Estimates for ideal, clean interfaces

surrogate r2SCAN+rVV10 run on cubic SmRh(110) grown on trigonal SiO2(10-10) (remark: this method failed a lab check: work of separation) finished: W_sep = 3.16 J m⁻²